MgS/Al0.6875Ga0.3125As0.8125Sb0.1875 heterojunction on a (110) GaSb substrate
functional: ML-HSE06 + spin-orbit coupling
remark: this method failed a lab check
band offset CBM(Al0.6875Ga0.3125As0.8125Sb0.1875) − CBM(MgS): -0.25 eV

1L MoTe2 supported on Ti(10-11)
functional: ML-r²SCAN+rVV10
unrelaxed separation energy per unit area: 1.78 J/m²

Na2UO4 [Pccn], (013) surface
functional: ML-RPBE
RPBE E_ad(OH): 1.20 eV

Ag4 Mg6 Sr1 [No. 187]
functional: ML-r²SCAN
shear modulus G: 17.3 GPa